Estimates for ideal, clean interfaces

compound	theory	remark	work of separation [J/m²]
P21/c ZnAs2 (100)/Pm-3m SrTiO3 (100) junction	ML-r²SCAN+rVV10	-	0.58
P4/mmm FePt(100) on P4/mbm RbAlF4(001)	ML-r²SCAN+rVV10	this method failed a lab check: work of separation	0.12
Fd-3m Si (100)/Pm-3m Mg3NF3 (100) junction	ML-r²SCAN+rVV10	-	1.07
R-3m NaHoS2 (10-14)/Pmc21 InGaN2 (100) [wurtzite (11-20)] junction	ML-r²SCAN+rVV10	-	1.51
Im-3m Cr(111) on Pm-3m Pd3Sn(111)	ML-r²SCAN+rVV10	-	3.1
Fm-3m Cu (100)/I4/mcm Nb5Ge3 (211) junction	ML-r²SCAN+rVV10	-	3.27
I4/mcm TiSb2 (110)/P42/mnm TiO2 (100) junction	ML-r²SCAN+rVV10	this method failed a lab check: work of separation	1.7
Pmmn Ag3Sn(100) on Pm-3m PrB6(111)	ML-r²SCAN+rVV10	-	1.28